Estimates, from a fitted model

For each compound: ML-estimated fundamental band gap [eV]; ML-estimated bulk modulus K [GPa]
In$_{1.8}$Zn$_{0.2}$O$_{3}$ 3.5 174
Ti$_{0.94}$Si$_{0.06}$CdO$_{3}$ 3.6 175
Fe$_{6}$Cu$_{9}$Ti$_{2}$O$_{22}$ 1.7 158
SrMg$_{0.7}$Hg$_{0.3}$SiSe$_{4}$ 2.7 41.5
Zn$_{2}$ZrHo$_{2}$Na$_{4}$S$_{9}$ 2.7 48.2
InAlO$_{3}$ (Cc) 4.2 201
Cs$_{0.92}$Rb$_{0.08}$CoS$_{2}$ 1.2 27.4
NbHoBa$_{2}$O$_{6}$ 3.8 148
Cl6LiRb2Y 7.2 21.8
CsPt0.8Sn0.2I3 1.2 13.1
Nd0.9La0.1AlH6 3.0 60
FeHSe$_{0.92}$S$_{0.08}$ 1.2 32.9
HoCr0.92V0.08O4 1.4 147
CrBaP$_{2}$Se$_{7}$ 1.4 27.5
GeO$_{0.71}$Se$_{0.29}$ 1.8 35.6
InGdCa$_{2}$Te$_{5}$ 1.4 33.8
ZnO0.52Te0.48 1.6 75
F2Mn0.6Zn0.4 7.5 91
CdTeV 0.8 51
RuSi0.18Ge0.82 0.19 184
PrCaMg2H7 2.6 54
Sr$_{3}$NaTeO$_{6}$ 3.9 91
Bi$_{0.46}$Sb$_{1.54}$Se$_{2.93}$S$_{0.07}$ 1.0 34.0
Br$_{2}$Al 4.5 9.7